Machine-learning estimates, not calculations

At the ML-HSE06 level, As on O's site next to Cl on O's site in monoclinic ZrO2 [P21/c] shows a binding energy of the complex for Fermi level at the host's own trapped hole's level (positive means attraction) of -1.16 eV.